Approximate values: calculated results with some random noise added.

The value we adopt for the approximate r2SCAN meta-GGA free energy of grain boundary segregation of Tc in Ag at 550 K is about -0.2 eV.
In the case of the In–C complex (In_Si–C_Si) in diamond cubic Si, the lowest total energy found for defects 4.52 Å apart minus that of the nearest pair in the -1 charge state from approximate r2SCAN meta-GGA is 0.87 eV.
Within approximate r2SCAN meta-GGA, the highest TS energy among impurity hops for Hf-vacancy-assisted migration of Hf-site Sr in polar orthorhombic HfO2 (Pca2_1, -6 charge state) comes to about 3.02 eV.
This section concerns Zn in place of Al or Ga at the interface of AlN on GaN(0001) (2.85×10¹⁴ per cm²), whose E(Ga site, 1st atomic layer of GaN) − E(main interface site) in approximate r2SCAN meta-GGA is -0.02 eV.
For reference, the approximate r2SCAN+rVV10 with HSE06 band edges band offset VBM(Al2O3) − VBM(BeO) for the monoclinic Al2O3(100)/BeO(10-10) heterojunction is 0.90 eV.
In the case of the vacancy–Re complex (V_Mo–Re_Mo) in 2H-MoS2, the acceptor ionization energy (0/-) from approximate r2SCAN meta-GGA is -0.41 eV.
